Rough figures, taken from calculations and perturbed at random.

Approximate HSE06 hybrid DFT puts the complex binding energy (EF = Ev + Eg/2, isolated defects minus complex) for a C_O-Zr_In pair in cubic indium oxide (remark: the host may rearrange around C_O–Zr_In(+5); C_O–Zr_In(+5) may not be converged; C_O(+6) may not be converged) at about -1.91 eV.
[approximate r2SCAN (VASP, on a learned potential's structure, mesh ang: 45)] The segregation energy normalised per defect for a Σ = 13 (510) copper grain boundary with C inserted into interstice 2 is -0.74 eV.
Based on approximate HSE06 hybrid DFT, the (+/0) CTL above the VBM for a F_O-Mg_Al pair in rhombohedral lanthanum aluminate is estimated at about -0.1 eV.
Applied to magnesium-vacancy-assisted migration of magnesium-site tin in rock-salt magnesium oxide (neutral), approximate r2SCAN meta-GGA gives the highest transition state energy for dopant hopping as about 2.8 eV.
